Machine-learning estimates, not calculations

surrogate r2SCAN gives Be interstitial migration in zircon-type ZrSiO4 (No. 141) (doubly positive) a migration barrier of 0.39 eV.
surrogate HSE06 gives Ba on Zr's site next to Ti on Zr's site in monoclinic ZrO2 (P21/c) (remark: shallow levels aren't counted) a transition level ε(0/-2) measured from the VBM of 1.75 eV.
ML-predicted r2SCAN gives C-vacancy-assisted migration of C-site Mo in 3C-silicon carbide (No. 216) (net charge 0) a migration barrier of 5.27 eV.
ML-predicted HSE06 gives Na on Ti's site next to P on O's site in anatase TiO2 (I41/amd) (remark: shallow levels aren't counted) a transition level ε(-1/-4) measured from the VBM of 3.09 eV.
ML-HSE06 gives the Fe–vacancy complex (Fe_Hf–V_Hf) in m-hafnia a pair binding energy (energy cost of separating the pair) for (Fe_Hf-V_Hf) (q = -1) formed from Fe_Hf (q = -1) + V_Hf (q = 0) of 0.44 eV.
ML-estimated HSE06 predicts that Mo on Ga's site next to a vacancy of As in zinc-blende GaAs (F-43m) (remark: shallow levels aren't counted) has a transition level ε(0/-1) measured from the VBM of 0.88 eV.
ML-predicted HSE06 gives the Ca–Nb complex (Ca_Al–Nb_Al) in aluminum nitride (remark: shallow levels aren't counted) a transition level ε(+1/0) measured from the VBM of 3.54 eV.
ML-predicted HSE06 predicts that the Be–Hf complex (Be_Al–Hf_Al) in θ-aluminum oxide (No. 12) has a pair binding energy (energy cost of separating the pair) for (Be_Al-Hf_Al) (q = 0) formed from Be_Al (q = -1) + Hf_Al (q = +1) of 0.73 eV.